Estimated by a model fitted to DFT

Crystal	Theory	Remark	W_sep [J m⁻²]
Fm-3m Co2MnSn(111) on Pnma GeSe(001)	surrogate r2SCAN+rVV10	this method failed a lab check: work of separation	2.38
Ba3GeO (010)/Cu3TaS4 (100)	surrogate r2SCAN+rVV10	-	1.54
Nb (110) on top of Si-terminated W5Si3 (110)	surrogate r2SCAN+rVV10	this method has passed no lab check, and failed one on pairs that react	4.18
YPt3 (111)/Ca2SiO4 (010)	surrogate r2SCAN+rVV10	this method failed a lab check: work of separation	1.42
P63/mmc Mg(0001) on Pm-3m ErMg(111)	surrogate r2SCAN+rVV10	-	1.7
NiB (010)/Sr3Sn2O7 (100)	surrogate r2SCAN+rVV10	this method failed a lab check: work of separation	0.8
Ag2F (10-10)/NdPt2 (110)	surrogate r2SCAN+rVV10	-	2.55
Sn (110)/TiRe (110)	surrogate r2SCAN+rVV10	-	3.29
ThCl4 (101)/Ca4As2O (101)	surrogate r2SCAN+rVV10	-	0.67
Fm-3m ZrO2(110) on R-3 Ba2BiSbO6(10-14)	surrogate r2SCAN+rVV10	-	2.1
FeNi3 (111)/cubic CdSe (111)A	surrogate r2SCAN+rVV10	this method failed a lab check: work of separation	1.67
HfB12 (111)/AuSn (0001)	surrogate r2SCAN+rVV10	-	2.84
Fe3O4 (111)/CsCuO (010)	surrogate r2SCAN+rVV10	this method failed a lab check: work of separation	0.84
Ag (001) on top of ZrC (001)	surrogate r2SCAN+rVV10	this method has passed no lab check, and failed one on pairs that react	1.53
Pt(001) on HfO2(001) (tetragonal zirconia structure)	surrogate r2SCAN+rVV10	this method failed a lab check: a work of adhesion's change between two substrates	1.32
LaInO3 (110)/WSe2 (0001)	surrogate r2SCAN+rVV10	-	0.4